Approximate values from a learned model for known or invented materials.

Crystal & Symmetry & Functional & Modulus of elasticity in shear [GPa] \\
\hline
Pd9Co4Fe3V2 & P4/mmm & ML-DFT-r2SCAN & 79 \\
Al2VLa & P63/mmc & ML-DFT-r2SCAN & 45.6 \\
AgPtFe2 & Fm-3m & ML-DFT-PBEsol & 54 \\
C7H6Br2N4Zn & P21/c & ML-r²SCAN+rVV10 & 5.5 \\
Mn3NiAc4O12 & P4/mnc & ML-r²SCAN+U & 85 \\
Mn2Pt9Fe & P4/mmm & ML-DFT-r2SCAN & 90 \\
Rb2PtO2 & I4/mmm & ML-r²SCAN+rVV10 & 14.2 \\
SnRuAu2 & Pmmn & ML-DFT-r2SCAN & 33.7 \\